Output of a DFT surrogate for possibly hypothetical materials (not first-principles results):

AlAsSb (Sb content 25%)/SiGe (Ge content 53.125%) heterostructure, pseudomorphic on Si0.25Ge0.75(001) | ML-HSE06 + SOC (remark: this method failed a lab check) | conduction band offset ΔEc (positive if lower in AlAs0.75Sb0.25): -0.05 eV